Estimated by a model fitted to DFT

LaBr3(10-10) on a ZnSe(111)A substrate by ML-r2SCAN+rVV10 → interfacial work of separation 0.2 J m-2
Na(110) on ZnAl2O4(001) (spinel structure) by ML-r2SCAN+rVV10 (remark: this method failed a lab check: a work of adhesion's change between two substrates) → interfacial work of separation 1.1 J m-2